Rough figures, taken from calculations and perturbed at random

Calculations on the F_O substitutional defect immediately neighbouring substitutional N on the O site in alpha-Al2O3 with approximate HSE06 yield a E(+1/0) − E_VBM of 2.05 eV.
Calculations on a C_O substitution next to Zr at a Hf site in monoclinic HfO2 with approximate HSE06 yield a transition level for +3/+1 relative to the VBM of 2.83 eV.
Calculations on the Si monovacancy paired with the P-on-Si substitution at nearest-neighbour distance in α-quartz SiO2 with approximate HSE06 (remark: P_Si–v_Si(-1) has rearranged away from the named sites; the host may rearrange around P_Si–v_Si(-1)) yield a position of the 0/-1 level above the VBM of 2.83 eV.
Calculations on N occupying one O site in the first coordination shell of Sr on the Zr sublattice in monoclinic ZrO2 in P21/c with approximate HSE06 (remark: N_O–Sr_Zr(0) has rearranged away from the named sites; the host may rearrange around N_O–Sr_Zr(0)) yield a ε(+2/0) referenced to the valence band edge of 1.91 eV.
Calculations on the C_O-Si_Hf complex in Hf0.5Zr0.5O2 in hafnia's polar orthorhombic form, with Hf and Zr in alternate (001) planes with approximate HSE06 yield a ε(+4/+2) referenced to the valence band edge of 3.2 eV.
With approximate HSE06, we obtain for Fe on Ga's site next to interstitial F in hexagonal GaN (remark: Fe_Ga–F_i(+1) can rearrange into a lower defect; Fe_Ga–F_i can rearrange into a lower defect) a +1/0 level relative to the VBM of 0.23 eV.
With approximate HSE06, we obtain for a complex of titanium on the gallium site and the gallium vacancy in β-Ga2O3 a transition level above valence band (0/-2) of 2.22 eV.
With approximate HSE06, we obtain for a single C atom replacing N as a nearest neighbour of Y on the Al sublattice in wurtzite AlN a ε(+3/0) above the valence band maximum of 0.75 eV.